| Formula | Symmetry | Case | Functional | Remark | Transition level above valence band (+1/0) [eV] |
|---|---|---|---|---|---|
| indium niobate | P2/c | point defect Nb_{In} | ML-DD-RSH-CAM | further charges may be stable | 4.75 |